Within ML-r²SCAN, ZrScUTc3 (No. 143) is found to have a shear modulus of 49 GPa.

Within ML-HSE06+SOC, the ZnS0.0625Te0.9375/Hg0.5Zn0.5S heterojunction grown on GaAs(001) (remark: this method failed a lab check) is found to have a ΔE_c (second layer relative to the first layer) of -1.34 eV.